Surrogate-model predictions

* Fm-3m Ir2P(110) on Pmmm KAuO2(001): ML-r2SCAN+rVV10 (remark: this method failed a lab check: work of separation) work of separation 0.42 J m-2
* trigonal MgBr2(0001) on top of trigonal ThCu2P2(0001): ML-r2SCAN+rVV10 work of separation 0.46 J m-2
* tetragonal MoO2(001) on top of trigonal GeO2(10-11): ML-r2SCAN+rVV10 (remark: this method failed a lab check: work of separation) work of separation 2.29 J m-2
* hexagonal Ru(10-10) on top of tetragonal Ca4As2O(101): ML-r2SCAN+rVV10 (remark: this method failed a lab check: work of separation) work of separation 2.44 J m-2
* Pmmn RuB2(100) on P21/m HfS3(001): ML-r2SCAN+rVV10 (remark: this method failed a lab check: work of separation) work of separation 1.02 J m-2
* hexagonal YSi2(10-10) on top of tetragonal Mo3B2(100): ML-r2SCAN+rVV10 work of separation 4.09 J m-2
* TiN(001) on Ni2Si(100) (Co2Si structure): ML-r2SCAN+rVV10 (remark: this method has passed no lab check, and failed one on pairs that react) work of separation 2.08 J m-2
* orthorhombic Y3Ge5(010) on top of L12-ordered CuAu3(100): ML-r2SCAN+rVV10 work of separation 2.38 J m-2
* cubic Mo3Ga(111) on top of rhombohedral CrGeTe3(0001): ML-r2SCAN+rVV10 (remark: this method failed a lab check: work of separation) work of separation 2.18 J m-2
* Pnma Ni2Ge(100) on R-3m PdCoO2(0001): ML-r2SCAN+rVV10 work of separation 4.16 J m-2
* L12 TmIn3(110) on top of orthorhombic ZrGe2(010): ML-r2SCAN+rVV10 work of separation 2.14 J m-2
* monoclinic Pt3Si(110) on top of hexagonal SrPd5(0001): ML-r2SCAN+rVV10 work of separation 3.5 J m-2
* tetragonal Mo2B(001) on top of trigonal SrZn2P2(10-11): ML-r2SCAN+rVV10 (remark: this method failed a lab check: work of separation) work of separation 2.2 J m-2
* I4/mmm Ba2SnO4(001) on P-62m CaAgAs(10-10): ML-r2SCAN+rVV10 work of separation 1.04 J m-2
* ε-GaSe(0001) on top of orthorhombic YF3(101): ML-r2SCAN+rVV10 work of separation 0.26 J m-2
* face-centered cubic Pt(100) on top of rhombohedral NaLuS2(0001): ML-r2SCAN+rVV10 (remark: this method failed a lab check: work of separation) work of separation 0.66 J m-2
* Pnma CoB(210) on Pm-3m VIr3(110): ML-r2SCAN+rVV10 work of separation 4.76 J m-2
* Ga(010)/KBr(110) interface: ML-r2SCAN+rVV10 (remark: this method failed a lab check: a work of adhesion's change between two substrates) work of separation 0.4 J m-2
* orthorhombic Nb5B6(010) on top of orthorhombic K2S3(010): ML-r2SCAN+rVV10 (remark: this method failed a lab check: work of separation) work of separation 3.01 J m-2
* cubic CoSi2(110) on top of pyrochlore Bi2Ir2O7(100): ML-r2SCAN+rVV10 work of separation 2.1 J m-2
* Fd-3m YIr2(110) on C2/c Cu6Sn5(001): ML-r2SCAN+rVV10 work of separation 3.4 J m-2
* cubic AlP(110) on top of trigonal CaMg2Sb2(0001): ML-r2SCAN+rVV10 work of separation 0.91 J m-2
* hexagonal Ti(0001) on top of tetragonal Sn(101): ML-r2SCAN+rVV10 work of separation 2.9 J m-2
* cubic LaMg2(111) on top of TiSi2(010) [Fddd]: ML-r2SCAN+rVV10 work of separation 2.54 J m-2
* Fd-3m HfW2(100) on P-1 HfZrO4(001) [baddeleyite (001)]: ML-r2SCAN+rVV10 (remark: this method failed a lab check: work of separation) work of separation 3 J m-2
* cubic VH2(110) on top of cubic NaF(100): ML-r2SCAN+rVV10 (remark: this method failed a lab check: work of separation) work of separation 0.53 J m-2
* tetragonal CoPt(101) on top of cubic TbHg(111): ML-r2SCAN+rVV10 work of separation 3.37 J m-2
* cubic RuAl(100) on top of tetragonal AlGaAs2(112) [zincblende (110)]: ML-r2SCAN+rVV10 (remark: this method failed a lab check: work of separation) work of separation 3.86 J m-2
* cubic YH2(111) on top of cubic GaSb(100): ML-r2SCAN+rVV10 (remark: this method failed a lab check: work of separation) work of separation 1.25 J m-2
* Pna21 BiInO3(110) on Pbcm CaNb2O4(100): ML-r2SCAN+rVV10 work of separation 1.19 J m-2
* CrB-type NiB(010) on top of tetragonal W2B(211): ML-r2SCAN+rVV10 work of separation 4.19 J m-2
* Pm-3m BaNbO3(100) on F-43m InSb(100): ML-r2SCAN+rVV10 (remark: this method failed a lab check: work of separation) work of separation 0.99 J m-2